In place of calculations or measurements, all entries below give a machine-learned model's estimate of what the named method would yield. Some random noise has been added.

This section concerns the nearest-neighbour configuration of the Ru_Mo substitutional defect and an adsorbed Zn atom in monolayer MoS2, whose pair dissociation energy (energy needed to split the neutral pair into isolated neutral defects) in ML-estimated HSE06 is about 1.56 eV.
For the H interstitial added to a complex of one vacancy and two S on adjoining lattice sites in Ge (Fd-3m), the ML-estimated HSE06 trap binding energy (last interstitial only, all species neutral, positive if trapped) is about 2.0 eV.
Here the neutral-pair binding energy for an extra H atom between lattice sites in the first coordination shell of a single Hf interstitial in zinc-blende InP is given by ML-estimated HSE06 as 1.7 eV.
The short answer is that the ML-estimated r2SCAN segregation energy per atom (most stable interface position minus a position inside the semiconductor) for an interface between amorphous Mg0.8Al0.2O1.1 and Si(001) containing a single Mn interstitial (remark: an idealized interface; a learned potential made the glass) is 0.1 eV.
The ML-estimated HSE06 prediction for the pair binding energy (energy of the isolated neutral defects minus that of the neutral pair) of the nearest-neighbour pair of H on the O sublattice and the Sc interstitial in wurtzite BeO is 2.3 eV.
Density functional theory with ML-estimated HSE06 puts the neutral binding energy (referenced to the two isolated neutral defects, positive if pairing is favoured) for a pair of adjacent defects in quartz-type GeO2 comprising a single Cr interstitial and the Zn interstitial at 0.9 eV.
The ML-estimated r2SCAN value of the relaxed separation work (lower of the values for leaving the impurity on the film or on the substrate) for W(110) on C-ended ζ-Fe2N-type W2C(110) with 1/3 ML of H trapped beneath the film (remark: not checked against measurements) is about 3.35 J/m².
